Properties predicted by machine learning for known or invented materials (not simulated directly):

| Formula | Symmetry | Theory | Mean phonon frequency [cm-1] |
|---|---|---|---|
| Sc2DyAs3O9 | Pnnn, orthorhombic | ML-r2SCAN | 350 |
| ScVSiRh2 | Pmma, orthorhombic | ML-r2SCAN | 210 |
| MnK2CsCl5 | I4/mcm, tetragonal | ML-r2SCAN+U+rVV10 | 125 |
| TmBTe3Pd3O15 | P-1, triclinic | ML-r2SCAN | 403 |
| CaZn4Te4Se | Imm2 | ML-r2SCAN+rVV10 | 129 |
| CuSc2Ga4O10 | P21/c | ML-r2SCAN | 377 |
| IrU2Na2O8F2 | I41/amd, tetragonal | ML-r2SCAN | 305 |
| FeCa2H6 | Fm-3m, cubic | ML-r2SCAN | 798 |
| NaCsGeO3 | Pna21, orthorhombic | ML-r2SCAN | 299 |
| Sn2H5LiS | P21/c, monoclinic | ML-r2SCAN+rVV10 | 684 |
| NdVO5As | P3m1, trigonal | ML-r2SCAN+U | 367 |
| Mg2Ir2Hf | I4/mmm, tetragonal | ML-r2SCAN | 176 |
| Sn2Ru2Y | R-3m, rhombohedral | ML-r2SCAN | 142 |
| SeUO4 | P-1, triclinic | ML-r2SCAN+U | 325 |
| ZnCaAs2O7 | P21/c, monoclinic | ML-r2SCAN | 388 |
| GaScSr2O5 | P-1, triclinic | ML-r2SCAN | 311 |
| HfMn2Se4 | C2/m, monoclinic | ML-r2SCAN+rVV10 | 135 |
| VSe2F | C2221 | ML-r2SCAN+rVV10 | 200 |
| ordered Hf0.75Ti0.25Zn0.75Cd0.25Pd2O6 | Cmmm, orthorhombic | ML-r2SCAN | 354 |
| Al2GdCaBaBO8 | P-1, triclinic | ML-r2SCAN | 425 |
| La7BCl12 | R3, rhombohedral | ML-r2SCAN | 149 |
| Cs3TaO8 | I-42m, tetragonal | ML-r2SCAN | 302 |
| K4Np2SnO11 | P2/m | ML-r2SCAN | 286 |
| FeLa3O | Pm-3m, cubic | ML-r2SCAN+rVV10 | 133 |